Source of all values: a machine-learned model estimating the named method's output, not calculations or measurements. Some random noise has been added.

System: a single titanium interstitial attached to a vacancy decorated with two In on adjacent substitutional sites in diamond cubic silicon (Fd-3m, No. 227); functional: estimated HSE06 hybrid DFT; neutral-interstitial binding energy: about 1.7 eV.
Note on the vacancy-dopant cluster B2N2V in elemental silicon-I: overall cluster binding energy (all species neutral, positive when more stable than the fully separated parts) with estimated HSE06 hybrid DFT is 6.3 eV.
We consider the Cr_Ge–N_Ge complex in diamond-cubic germanium (Fd-3m), for which the estimated HSE06 hybrid DFT association energy (positive means attraction) for neutral defects is about 2.2 eV.
In the estimated HSE06 hybrid DFT description of Sr on Ge's site next to interstitial Cr in diamond-cubic Ge (Fd-3m), the binding energy for neutral pair from neutral constituents (energy released on pairing) is 2.20 eV.
The overall cluster binding energy (all species neutral, positive when more stable than the fully separated parts) that estimated HSE06 hybrid DFT assigns to a vacancy with one Ga and one N on neighbouring lattice sites in elemental silicon-I is 3.9 eV.
Going by estimated HSE06 hybrid DFT, the overall cluster binding energy (all species neutral, positive when more stable than the fully separated parts) for the Mg2Be2V complex in diamond cubic elemental silicon should be about 5.5 eV.
With estimated HSE06 hybrid DFT, the sequential binding energy (energy with which the preformed neutral cluster holds one further neutral interstitial) for the oxygen interstitial held at the dopant-decorated vacancy Sb2V in diamond-cubic Ge (Fd-3m) is about 1.7 eV.
If you need the total neutral-cluster binding energy for a vacancy with one S and one C on neighbouring lattice sites in Si-I, estimated HSE06 hybrid DFT gives about 3.6 eV.
Turning to Re_Ge–As_Si in zinc-blende SiGe (ordered alloy phase), the estimated HSE06 hybrid DFT binding energy of the complex (positive means attraction) for neutral pair from neutral constituents amounts to 1.4 eV.
The binding energy of the complex (energy released on pairing) for neutral defects for the Pd–Si complex (Pd$_{Ge}$–Si$_{Ge}$) in Ge, according to estimated HSE06 hybrid DFT, is 0.5 eV.
The estimated HSE06 hybrid DFT prediction for the total binding energy (neutral cluster relative to all its separate neutral parts, positive if bound) of the dopant-decorated vacancy As3SV in diamond cubic Si (Fd-3m) is 8.0 eV.
For a cluster of one Sb and two Be substituted next to a vacancy in diamond-cubic germanium (Fd-3m, no. 227), the full dissociation energy (cost of separating the cluster into a vacancy and individual dopants, all neutral) at the estimated HSE06 hybrid DFT level of theory is 3.4 eV.
This section concerns a defect pair of a platinum dopant on a silicon site and a sulfur interstitial in zinc-blende SiGe (F-43m, No. 216, ordered mixed crystal), whose binding energy (positive if they attract) (between neutral defects) in estimated HSE06 hybrid DFT is 0.6 eV.
Density functional theory with estimated HSE06 hybrid DFT puts the binding energy E$_{b}$ for neutral defects (energy cost of separating the pair) for the Ag$_{i}$–Au$_{i}$ complex in zinc blende Si$_{0.5}$Ge$_{0.5}$ (F-43m, #216, compositionally ordered alloy) at 1.3 eV.
